Crystal  Symmetry  Functional  Result
orthorhombic Sc2SnO5  Amm2  ML-HSE06  hole effective mass 2.0 m0
tetragonal ZnAlS2  P-4m2  ML-r2SCAN  hole effective mass 0.9 m0
orthorhombic Y3WO7  C222_1  ML-r2SCAN  hole effective mass 4 m0
orthorhombic MnScTiO5  P2_12_12_1  ML-r2SCAN+U  hole effective mass 7 m0
monoclinic Mn5(SF3)2(SF4)(FH)4·2H2O  P2_1/m  ML-r2SCAN+U  hole effective mass 16 m0
monoclinic TeZrBr6  C2/m  ML-r2SCAN+rVV10  hole effective mass 2.1 m0
(NaH4)2C8O4Br4  C2/m  ML-r2SCAN+rVV10  hole effective mass 2.9 m0
Li2ScInO4  P2/m  ML-r2SCAN  hole effective mass 1.9 m0
triclinic Ti2Pd6PtS18  P1  ML-r2SCAN  hole effective mass 1.7 m0
monoclinic Zn13H19N3S2  P2_1/c  ML-r2SCAN+rVV10  hole effective mass 2.5 m0
monoclinic Sr3La2S2O4  C2/m  ML-r2SCAN+rVV10  hole effective mass 1.8 m0
orthorhombic CsNaCdH4  Cmcm  ML-r2SCAN  hole effective mass 1.2 m0
elpasolite Rb2NaErF6  -  ML-r2SCAN  hole effective mass 8 m0
tetragonal Na2InAlTe4  I-4  ML-r2SCAN+rVV10  hole effective mass 0.8 m0
Ba5Ra5Sb4O4  Ima2  ML-r2SCAN+rVV10, averaged at 300 K  direction-averaged hole mass 0.4 m0
monoclinic Ra2ZrSnO6  P2_1/c  ML-r2SCAN  hole effective mass 2.8 m0
monoclinic C4H4O4Br2  C2/c  ML-r2SCAN+rVV10  hole effective mass 4 m0
trigonal K2Mg3Zn2TeS6O3  P3  ML-r2SCAN  hole effective mass 2.2 m0
orthorhombic Ti2N3H  Cmc2_1  ML-r2SCAN  hole effective mass 0.9 m0
orthorhombic K2CdFe2(PN4)3  Imm2  ML-r2SCAN+U  hole effective mass 4 m0
orthorhombic Ta4H16C10N2O17  Cmm2  ML-r2SCAN+rVV10  hole effective mass 5 m0
orthorhombic potassium triniobate (KNb3O8)  Cmcm  ML-r2SCAN  hole effective mass 5 m0
LiMgCoF6  P42nm  ML-r2SCAN+U  hole effective mass 18 m0
cubic Sm3Sb5O12  I-43m  ML-r2SCAN  hole effective mass 7 m0
triclinic Ge20H11Br2NO2  P-1  ML-r2SCAN+rVV10  hole effective mass 0.9 m0
trigonal BaCrAsO6  P312  ML-r2SCAN+U  hole effective mass 4 m0
orthorhombic Be5SnSb2  Pnma  ML-r2SCAN+rVV10  hole effective mass 0.23 m0
hexagonal CsNbW2Se6  P-62m  ML-r2SCAN+rVV10  hole effective mass 1.2 m0
orthorhombic In3AsS3  Pmn2_1  ML-r2SCAN+rVV10  hole effective mass 1.0 m0
monoclinic Cs4ThO4  C2/m  ML-r2SCAN+rVV10  hole effective mass 2.6 m0
orthorhombic In(NH3)2PO4  Pnma  ML-r2SCAN+U  hole effective mass 5 m0
orthorhombic SrCa(CO3)2  Pmc2_1  ML-r2SCAN  hole effective mass 4 m0